{"formula": "SSe", "sg": "Fm-3m", "xc": "ML-r2SCAN+rVV10", "spectral reflectance R(λ) at 450 nm [%]": 83.4}
{"formula": "CaScAg6", "sg": "C2/m", "xc": "ML-r²SCAN", "spectral reflectance R(λ) at 450 nm [%]": 50.0}
{"formula": "La4SbBiTe2", "sg": "#10", "xc": "ML-r2SCAN+rVV10", "spectral reflectance R(λ) at 450 nm [%]": 32.6}
{"formula": "intermetallic MgScPtIn", "sg": "#216", "xc": "ML-r²SCAN", "spectral reflectance R(λ) at 450 nm [%]": 40.6}